Crystal; Symmetry; Theory; Result
Ba₄Y₂Mg₃Ir₃; P6̄2c, #190; ML-r2SCAN+rVV10; cohesive energy per atom with spin-orbit coupling (SOC) 3.88 eV atom⁻¹
TaTi₆Al₃Fe₂Pt₈; P4mm, #99; ML-r²SCAN; lowest bulk plasmon energy 15.4 eV
Mg₂HfSnO₆; R3, #146; ML-r²SCAN; predicted smallest direct gap including spin–orbit coupling (SOC) 4.70 eV
Nb₂NiPd₃; P4/m, #83; ML-r²SCAN; interband imaginary permittivity ε″ at 5 eV 9.5